Estimated by a model fitted to DFT

ML-predicted HSE06 hybrid DFT predicts that O on C's site next to interstitial Li in C (Fd-3m) has a binding energy (positive if they attract) (O_C(+1) + Li_i(+1) → O_C–Li_i(+2)) of 0.23 eV. surrogate HSE06 hybrid DFT gives a lithium–chlorine defect pair (Li(Si)–Cl(O)) in zircon (ZrSiO4) a binding energy (positive if they attract) (Cl_O(+1) + Li_Si(+2) → Cl_O–Li_Si(+3)) of 2.16 eV.